Estimated by a model fitted to DFT

surrogate r²SCAN+rVV10 gives Cu (111) on top of 1T'-MoTe2 (001) a work of separation (WoS) of 1.2 J m⁻².

surrogate r²SCAN+rVV10 gives NbAs2 (001) on top of Rh2P (111) a work of separation (WoS) of 2.9 J m⁻².

surrogate r²SCAN+rVV10 predicts that hexagonal CuAlO2 (10-10) on top of CoCr2O4 (100) has a work of separation (WoS) of 1.4 J m⁻².

surrogate r²SCAN+rVV10 gives BaSe (100) on top of Rb2CaH4 (001) a work of separation (WoS) of 0.5 J m⁻².

surrogate r²SCAN+rVV10 gives Sr (0001) on top of CaZnF4 (112) (remark: this method failed a lab check: work of separation) a work of separation (WoS) of 1.6 J m⁻².

surrogate r²SCAN+rVV10 gives LaCuOS (001) on top of ZnAl2Te4 (100) a work of separation (WoS) of 0.5 J m⁻².

surrogate r²SCAN+rVV10 predicts that tetragonal MoO2 (100) on top of trigonal SiO2 (10-10) (remark: this method failed a lab check: work of separation) has a work of separation (WoS) of 3.2 J m⁻².

surrogate r²SCAN+rVV10 predicts that SrS2 (100) on top of CuGaS2 (101) has a work of separation (WoS) of 0.8 J m⁻².

surrogate r²SCAN+rVV10 predicts that TmIn3 (100) on top of TiSb2 (101) has a work of separation (WoS) of 1.7 J m⁻².

surrogate r²SCAN+rVV10 predicts that NbP (001) on top of LaNi2 (110) has a work of separation (WoS) of 3.3 J m⁻².

surrogate r²SCAN+rVV10 gives Ba3P4 (110) on top of ZnCl2 (010) a work of separation (WoS) of 1.1 J m⁻².

surrogate r²SCAN+rVV10 predicts that Cr (110) on top of NbIr3 (100) has a work of separation (WoS) of 5.4 J m⁻².

surrogate r²SCAN+rVV10 gives ZrOS (100) on top of hexagonal MoTe2 (0001) a work of separation (WoS) of 0.5 J m⁻².

surrogate r²SCAN+rVV10 predicts that tetragonal YSi2 (101) on top of NiB (110) has a work of separation (WoS) of 2.8 J m⁻².

surrogate r²SCAN+rVV10 predicts that Tc (10-10) on top of BiSe2 (10-1) (remark: this method failed a lab check: work of separation) has a work of separation (WoS) of 3 J m⁻².

surrogate r²SCAN+rVV10 predicts that cubic SrZrO3 (100) on top of AuBr (001) has a work of separation (WoS) of 0.4 J m⁻².

surrogate r²SCAN+rVV10 gives Fm-3m Rh(110) on R-3m NaInS2(10-14) (remark: this method failed a lab check: work of separation) a work of separation (WoS) of 2 J m⁻².

surrogate r²SCAN+rVV10 gives Al (111) on top of GaP (111)A (remark: this method failed a lab check: work of separation) a work of separation (WoS) of 1.5 J m⁻².

surrogate r²SCAN+rVV10 predicts that TiIr3 (110) on top of ScGe (010) has a work of separation (WoS) of 4.6 J m⁻².

surrogate r²SCAN+rVV10 predicts that SnO2 (100) on top of InGaP2 (112) [zincblende (110)] has a work of separation (WoS) of 1.2 J m⁻².

surrogate r²SCAN+rVV10 predicts that NbB2 (10-11) on top of TiB (210) has a work of separation (WoS) of 3.8 J m⁻².

surrogate r²SCAN+rVV10 gives Hf2Si (001) on top of SrPd5 (0001) a work of separation (WoS) of 5 J m⁻².

surrogate r²SCAN+rVV10 gives BaSnO3 (110) on top of LiAlGe (110) a work of separation (WoS) of 2.1 J m⁻².

surrogate r²SCAN+rVV10 gives Ru5Si3 (110) on top of CaZrO3 (100) (remark: this method failed a lab check: work of separation) a work of separation (WoS) of 1.9 J m⁻².